| Formula | Space group | Method | Average linear thermal expansion coefficient at 300 K [ppm/K] |
|---|---|---|---|
| Y5Ta3GeB12 | R-3m, no. 166 | ML-r2SCAN+rVV10 | 6.4 |